Task: estimate the ML-r2SCAN meta-GGA result for Ti5Si2Bi in I4/mcm.
Answer: unscreened Drude plasma frequency ħω_p 2.49 eV

Q: What does ML-r2SCAN with HSE06 band edges give for the point defect W(i) in rhombohedral Ta2W2O11 in R-3m, No. 166 (in the growth that favours it most) (remark: further charges may be stable)?
A: The energy of formation for net charge 0 with the electron chemical potential at the VBM is 5.49 eV.

Task: estimate the ML-r2SCAN+U result for tetragonal Sr14HfIn3Fe10O42 in P4mm, No. 99.
Answer: saturation magnetization 0.495 T

Q: What does ML-r2SCAN meta-GGA give for orthorhombic Ca3Cu4In2Ga2 in Pmmn, No. 59?
A: The reflectance trough wavelength is 520 nm.

Task: estimate the ML-r2SCAN+rVV10 with HSE06 band edges result for LiF(100) on a SrTiO3(110) substrate, fit 2.
Answer: band offset CBM(LiF) − CBM(SrTiO3) 5.54 eV

Task: estimate the ML-r2SCAN meta-GGA result for orthorhombic Fe2Al2P2O9 in Pbam, No. 55.
Answer: elastic tensor component C11 202 GPa

Task: estimate the ML-r2SCAN meta-GGA result for Y4ZnSi3 in Pmm2.
Answer: equivalent Debye temperature for the first phonon frequency moment 354 K

Task: estimate the ML-r2SCAN meta-GGA result for BaSc2Al2GaCu3Se10 in P1.
Answer: B/G 2.08

Task: estimate the ML-r2SCAN meta-GGA result for TiSnO4 in Cc.
Answer: polaron-renormalised hole mass 3.9 m_0

Q: What does ML-r2SCAN+U give for rhombohedral Co3C7O13Br in R3c, No. 161?
A: The band-gap shift per unit pressure is -26 meV/GPa.

Task: estimate the ML-r2SCAN meta-GGA result for Ba3YIn4 in P4/mmm.
Answer: Im ε_inter at ħω = 5 eV 4.30

Task: estimate the ML-r2SCAN meta-GGA result for HfNb3Ga2C2 in P3m1.
Answer: hydrostatic bulk modulus 179 GPa

Q: What does ML-r2SCAN with spin–orbit coupling give for Ca2Ge5N8 in P21?
A: The SOC-induced conduction-band spin splitting is 0.0 meV.

Q: What does ML-r2SCAN+U+rVV10 give for tetragonal Cs3WCl7 in P4/mbm, No. 127?
A: The estimated E_gap with SO coupling is 1.54 eV.

Task: estimate the ML-r2SCAN+rVV10 result for rhombohedral Ce2TeI2 in R-3m, No. 166.
Answer: total DOS at the Fermi energy 0.542 per eV per atom

Q: What does ML-r2SCAN meta-GGA give for monoclinic Sc8NiAu2 in C2/m, No. 12?
A: The N(EF) with SOC is 0.454 per eV per atom.

Task: estimate the ML-r2SCAN meta-GGA result for orthorhombic Sc2CuS in Cmcm, No. 63.
Answer: elastic tensor component C11 163 GPa

Task: estimate the ML-r2SCAN meta-GGA result for tetragonal BaZnGe2Sb4 in I-4, No. 82.
Answer: net spin moment 0.000 μB/atom

Q: What does ML-r2SCAN meta-GGA give for ScNi2Zn2 in C2/m?
A: The elastic tensor component C33 is 184 GPa.

Q: What does ML-r2SCAN meta-GGA give for hexagonal Sc4CuC2Sb in P-6m2, No. 187?
A: The Im ε_inter at ħω = 1.5 eV is 11.9.

Task: estimate the ML-HSE06 with spin–orbit coupling result for the In0.125Al0.1875Ga0.6875N–Ga0.5Al0.5N heterointerface, pseudomorphic on In0.1875Ga0.8125N(0001).
Answer: estimated band gap Eg of Al0.5Ga0.5N 3.55 eV

Task: estimate the ML-r2SCAN meta-GGA result for monoclinic Ti2SiSn6 in C2/m, No. 12.
Answer: lowest plasma frequency ωp 2.68 eV

Q: What does ML-r2SCAN meta-GGA give for Mg2Sc2Ir3 in R-3m?
A: The lowest plasma frequency ωp is 3.47 eV.

Task: estimate the ML-HSE06 hybrid DFT result for monoclinic Pb12H10Br2 in C2/c, No. 15.
Answer: estimated minimum direct energy gap 1.25 eV

Q: What does ML-r2SCAN+rVV10 with HSE06 band edges give for the point defect W(Si) in monoclinic SiRuO3F in P2_1/c, No. 14 (in the growth that favours it most) (remark: further charges may be stable)?
A: The energy of formation for net charge +1 with the electron chemical potential at the VBM is 1.09 eV.

Task: estimate the ML-r2SCAN meta-GGA result for orthorhombic Ni14CuAl in Amm2, No. 38.
Answer: net spin moment 0.560 μB/atom

Q: What does ML-r2SCAN meta-GGA give for orthorhombic TmRhHf in Pnma, No. 62?
A: The solar absorptance at zero transmittance is 47.4 %.

Q: What does ML-r2SCAN+U+rVV10 shifted to the HSE06 gap give for monoclinic Cs2Ag2MnCl6 in C2/m, No. 12?
A: The Δn (long-wavelength limit) is 0.042.

Q: What does ML-r2SCAN meta-GGA give for monoclinic YIrSi in P2_1/c, No. 14?
A: The reflectance at 550 nm is 45.4 %.

Task: estimate the ML-r2SCAN shifted to the HSE06 gap result for hexagonal EuAlCO in P6_3mc, No. 186.
Answer: Δn (long-wavelength limit) 0.36

Task: estimate the ML-r2SCAN meta-GGA result for Y4Te9Pt8S3 in P63/mmc.
Answer: Im ε_inter at ħω = 1.5 eV 13.7

Task: estimate the ML-r2SCAN meta-GGA result for triclinic NaScH2P2O8 in P1, No. 1.
Answer: vibrational Helmholtz free energy at 1000 K -115 meV atom⁻¹